Estimates only: a machine-learned model predicted what each named method would give, and no value below is a calculation or measurement. Some random noise has been added.

The entry for Ce(111) bonded to ZrC(001) (rock salt structure) with Cl at a coverage of 1.25 ML in between (remark: not checked against measurements) records the estimated r2SCAN relaxed film-substrate work of separation as about 0.5 J/m².
For reference, the estimated r2SCAN dopant segregation energy (best interface site relative to the semiconductor interior, negative if the interface is preferred) for Zn at an interstitial site at an interface site in the LaSi/Ge(110) stack (remark: an idealized interface) is -2.25 eV.
For the work of separation after relaxation of the Ni(001)/zinc blende-type SiC(110) junction incorporating 9.3 N atoms per square nanometre (remark: not checked against measurements), estimated r2SCAN yields 2.28 J/m².
The short answer is that the estimated HSE06 pair binding energy (neutral charge states, negative if unbound) for the first-neighbour pair formed by Zn at an interstitial site and the P-on-F substitution in CaF2 is 4.7 eV.
In this work, the relaxed adhesion energy (work per area to split the interface, minimized over which surface keeps the impurity) for In(101) deposited over a sheet density of 1.1e15 F atoms per cm² on rock salt-type HfN(001) (remark: this method has passed no lab check, and failed one on pairs that react) at the estimated r2SCAN+rVV10 level is 1.1 J/m2.
Note on SiGe, ordered as zinc blende (the real alloy is random) with one Hf atom in place of a host Si atom sitting right next to S on the Ge sublattice: complex binding energy (sum of the two neutral formation energies minus that of the neutral pair) with estimated HSE06 is 1.7 eV.
Result for an overlayer of Rh(001) on X1 oxyorthosilicate-type La2SiO5(-101) with an amount of S equivalent to 0.65 ML at the buried interface (remark: not checked against measurements), estimated r2SCAN level, work of separation (relaxed, with the impurity staying on whichever surface gives the lower energy): about 0.2 J/m2.
Note that the estimated r2SCAN+rVV10 relaxed adhesion energy (work per area to split the interface, minimized over which surface keeps the impurity) for Cu(111) bonded to ZrO2-ended cubic perovskite-type BaZrO3(001) with C impurities at 1.2e15 cm⁻² in between (remark: this method failed a lab check: a work of adhesion's change between two substrates) is 0.4 J/m².
Estimated HSE06 predicts the pairing energy (isolated neutral defects minus neutral pair, positive if bound) for the nearest-neighbour pair of one Fe atom in an interstitial position and Sn at a site normally held by Hf in HfO2 (Pca21) to be 1.22 eV.
Modelling an interstitial Na atom at the junction of VRh3 and Ge(001) (remark: an idealized interface) with estimated r2SCAN, one finds that the segregation energy (minimum dopant energy over interface sites minus its energy within the semiconductor) is about -1.9 eV.
Based on estimated r2SCAN, the interface segregation energy (lowest-energy interface site minus semiconductor bulk site) for the ScGe/Si(110) interface with interstitial Zn (remark: an idealized interface) is estimated at -2.2 eV.
With the estimated r2SCAN functional, the work of separation (relaxed, with the impurity staying on whichever surface gives the lower energy) for Pt(001) bonded to TiSi2(001) (C54 structure) with 0.13 ML of Cl in between (remark: not checked against measurements) works out to about 2.9 J/m².
System: interstitial Zr and an interstitial C atom on neighbouring sites in BeO; functional: estimated HSE06; pair dissociation energy (energy needed to split the neutral pair into isolated neutral defects): 5.27 eV.
For the segregation energy (energy change on moving the dopant from inside the semiconductor to its most stable interface site) for one H atom in an interstitial position located at the Si(001)/amorphous Ba0.8La0.2O1.1 boundary (remark: an idealized interface; a learned potential made the glass), the estimated r2SCAN value is -0.8 eV.
Checked the estimated HSE06 pairing energy (isolated neutral defects minus neutral pair, positive if bound) for a pair of adjacent defects in InGaAs2 comprising the Mn_Ga substitutional defect and a single Si atom replacing As and got about 0.2 eV.
Next is the Mo_Ga substitutional defect and the Bi_Ga substitutional defect on neighbouring sites in zinc-blende GaSb, where estimated HSE06 puts the neutral complex binding energy at 1.28 eV.
The estimated r2SCAN result for the best-site segregation energy (interface minus semiconductor interior) of substitutional P on the Si site located at the Si(001)/BaGe6 boundary (remark: an idealized interface) is -1.3 eV.
